Within ML-DFT-r2SCAN, VFe3Ag8F19 [I-43m] is found to have a Θ_D of 216 K.

K2NpF7 [C2/c] was studied in ML-DFT-r2SCAN, where its Θ_D equals 232 K.

Mg2Sc5Sb5Se16 [I-4] was studied in ML-r2SCAN+rVV10, where its Θ_D equals 225 K.

Within ML-r2SCAN+rVV10, FrYbO2 [R-3m] is found to have a Θ_D of 276 K.

Ca3Cu2Zn [P1] was studied in ML-DFT-r2SCAN, where its Θ_D equals 236 K.

V9Rh3S17 [P4mm] was studied in ML-DFT-r2SCAN, where its Θ_D equals 434 K.

Within ML-r2SCAN+U, LaCo4Au3O12 [Im-3] is found to have a Θ_D of 558 K.

LaAcO2Te [P3m1] was studied in ML-r2SCAN+rVV10, where its Θ_D equals 274 K.

Within ML-DFT-r2SCAN, ZrPd2Ga [P63/mmc] is found to have a Θ_D of 313 K.

AuVO3 [P4/mbm] was studied in ML-r2SCAN+U, where its Θ_D equals 229 K.

Within ML-DFT-r2SCAN, PuHf2 [I41/amd] is found to have a Θ_D of 208 K.

Within ML-r2SCAN+U, Ca2NbWO6 [P21/c] is found to have a Θ_D of 525 K.

Within ML-DFT-r2SCAN, Mn2Pt5Cu [I4/mmm] is found to have a Θ_D of 319 K.

Within ML-DFT-r2SCAN, Pd2CuAl3 [P4/mmm] is found to have a Θ_D of 406 K.

Within ML-DFT-r2SCAN, Y3AlSe2 [Immm] is found to have a Θ_D of 334 K.

Within ML-DFT-r2SCAN, Nb4Mo3Ir [Pmmm] is found to have a Θ_D of 387 K.

Within ML-DFT-r2SCAN, YSbO2Se [P-1] is found to have a Θ_D of 297 K.

AcH2 [Fm-3m] was studied in ML-DFT-r2SCAN, where its Θ_D equals 275 K.

Within ML-r2SCAN+rVV10, C18H22Br4Al2S2 [P-1] is found to have a Θ_D of 217 K.

SrPdGdS3 [Cmmm] was studied in ML-DFT-r2SCAN, where its Θ_D equals 243 K.

Within ML-DFT-r2SCAN, Mg2AgGa8 [P4/mmm] is found to have a Θ_D of 172 K.

Y3Ni8Ir [R-3m] was studied in ML-DFT-r2SCAN, where its Θ_D equals 357 K.

Within ML-DFT-r2SCAN, CdZnSe2 [P-4m2] is found to have a Θ_D of 221 K.

Within ML-DFT-r2SCAN, Mn2NiAu [I4/mmm] is found to have a Θ_D of 327 K.